At the ML-r2SCAN level, hexagonal C2 Na1 S1 Ta4 (P-6m2, hexagonal) shows a L* of 74.8.

According to ML-r2SCAN, cubic Ru1 Sc2 Zn1 (Fm-3m, cubic) has a L* of 73.3.